Within ML-DFT (r2SCAN), Tl₂AgGa₃Al₄Se₁₂ (space group P1) is found to have a mean lattice thermal conductivity with one isotope of each element at 300 K by the Boltzmann equation in r2SCAN of 0.4 W/(m K).

Within ML-DFT (r2SCAN), Cu2MgSiTeSe3 (space group Cm) is found to have a mean lattice thermal conductivity with one isotope of each element at 300 K by the Boltzmann equation in r2SCAN of 4 W/(m K).

K₂PtO₃ (space group Cmc2₁) was studied in ML-DFT (r2SCAN), where its mean lattice thermal conductivity with one isotope of each element at 300 K by the Boltzmann equation in r2SCAN equals 2.4 W/(m K).

Ac5Ir2O12 (space group C2/m) was studied in ML-DFT (r2SCAN), where its mean lattice thermal conductivity with one isotope of each element at 300 K by the Boltzmann equation in r2SCAN equals 6 W/(m K).

Within ML-DFT (r2SCAN), ZnSbF₅ (space group C2/c) (for T = 300 K) is found to have an isotopically pure lattice thermal conductivity of 1.2 W/(m K).

HfMoO₅ (space group P2₁/c) (for T = 300 K) was studied in ML-DFT (r2SCAN), where its isotopically pure lattice thermal conductivity equals 2.3 W/(m K).

Cs₄BiSb₃ (space group P2₁) (temperature: 300) was studied in ML-DFT (r2SCAN), where its mean lattice thermal conductivity with one isotope of each element at 300 K by the Boltzmann equation in r2SCAN equals 0.24 W/(m K).

Cu₁₄SnMnO₁₆ (space group Pmmm) (for T = 300 K) was studied in ML-r2SCAN+U, where its isotopically pure lattice thermal conductivity equals 13 W/(m K).

Ta₃TeIBr₆ (space group P3m1) (for T = 300 K) was studied in ML-r2SCAN+rVV10, where its isotopically pure lattice thermal conductivity equals 3 W/(m K).

VGdO₄ (space group P2₁/c) (for T = 300 K) was studied in ML-DFT (r2SCAN), where its isotopically pure lattice thermal conductivity equals 2.3 W/(m K).

Within ML-DFT (r2SCAN), CaMg₂P₂ (space group P-3m1) (for T = 300 K) is found to have an isotopically pure lattice thermal conductivity of 8 W/(m K).

Within ML-DFT (r2SCAN), Na3LiLuAt7 (space group C2/c) (temperature: 300) is found to have a mean lattice thermal conductivity with one isotope of each element at 300 K by the Boltzmann equation in r2SCAN of 0.31 W/(m K).

Within ML-r2SCAN+U, Sr₂Ge₃O₈ (space group C2/m) (for T = 300 K) is found to have an isotopically pure lattice thermal conductivity of 5 W/(m K).

Within ML-DFT (r2SCAN), AgMg2F5 (space group Cmcm) (at 300 K) is found to have an isotopically pure lattice thermal conductivity of 4 W/(m K).

Within ML-DFT (r2SCAN), AgAlSeTe (space group Cc) (for T = 300 K) is found to have an isotopically pure lattice thermal conductivity of 1.0 W/(m K).

Within ML-r2SCAN+rVV10, CoGeSe₃ (space group C2/m) (for T = 300 K) is found to have an isotopically pure lattice thermal conductivity of 9 W/(m K).